ML estimates for real and hypothetical materials (not simulated directly):

formula & space group & functional & result \\
\hline
AlGaFe6O12 & Cm, no. 8 & ML-r2SCAN+U and HSE06 & highest figure of merit for piezoelectric energy harvesting 0.49 GPa \\
Sc8CrIn3Ga3Pd & P3m1, no. 156 & ML-r2SCAN & imaginary part of the dielectric constant at a wavelength of 633 nm 17.9 \\